Estimated by a model fitted to DFT

The complex formed by a native As interstitial and a Co interstitial defect in cubic boron arsenide [F-43m] was studied in surrogate HSE06, where its binding energy (positive if they attract) (between neutral defects) equals 1.86 eV.

Within surrogate HSE06, the complex formed by a F dopant on an O site and a Mn dopant on a Hf site in orthorhombic hafnia [Pca21] is found to have a binding energy (positive if they attract) (F_O(+1) + Mn_Hf(-3) → F_O–Mn_Hf(-2)) of 1.01 eV.

The complex formed by a Ta dopant on a Zr site and a Be interstitial defect in baddeleyite (zirconium dioxide) was studied in ML-estimated HSE06 (remark: shallow levels aren't counted), where its transition level above valence band (-1/-2) equals 5.13 eV.

Within ML-estimated r²SCAN, C migration by the vacancy mechanism in Si2N2O [Cmc21] (orthorhombic, on N's site, paired with a vacancy of N, charge 0) is found to have a migration barrier of 4.46 eV.

The complex formed by a Re dopant on a Si site and a Se dopant on a Si site in zinc-blende SiGe (ordered alloy) was studied in ML-predicted HSE06 (remark: shallow levels aren't counted), where its transition level above valence band (0/-1) equals 1.06 eV.

Within ML-estimated HSE06, Re on Al's site next to interstitial N in alpha-Al2O3 [R-3c] (remark: shallow levels aren't counted) is found to have a transition level above valence band (+1/0) of 3.72 eV.

Interstitial Cu next to interstitial Cu in diamond-cubic Ge [Fd-3m] was studied in surrogate HSE06 (remark: shallow levels aren't counted), where its transition level above valence band (+2/0) equals 0.66 eV.

Ba on Ti's site next to interstitial H in anatase TiO2 [I41/amd] was studied in surrogate HSE06, where its binding energy (positive if they attract) (Fermi level at mid-gap) equals 0.28 eV.